Compound; Space group; System; Functional; Remark; Result
glassy (SrO)₀.₇₂₆(Ta₂O₅)₀.₁₅₃(Al₂O₃)₀.₁₂₁; -; -; ML-r2SCAN; a learned potential made the glass; estimated band gap including tail states 3.91 eV
monoclinic Bi₂Rh; P2₁/m; -; ML-r2SCAN+rVV10; -; estimated band-gap energy 0.00 eV
monoclinic Fr₃AsPF₉; C2/c; -; ML-r2SCAN+rVV10; -; estimated band-gap energy 4.73 eV
monoclinic VO₂Te; C2/m; -; ML-r2SCAN+U; -; unscreened plasma frequency 6.14 eV
rhombohedral MoS₂(0001) grown on hexagonal WS₂(0001); -; -; ML-r2SCAN+rVV10; this method failed a lab check; work per unit area to separate the interface into two free surfaces 0.32 J m-2
monoclinic ordered Sr₁.₅Ca₁.₅SbAs; Pm; (100) facet, from the bulk band edges; ML-HSE06; -; VBM depth below vacuum 3.17 eV
NaCl-type TbAs(100) grown on PtS(001) [P4₂/m]; -; -; ML-r2SCAN+rVV10; this method failed a lab check; work per unit area to separate the interface into two free surfaces 1.45 J m-2
amorphous Ag58W15Ga15Si12 oxide; -; -; ML-r2SCAN; a learned potential made the glass; dielectric constant κ (static) 13.9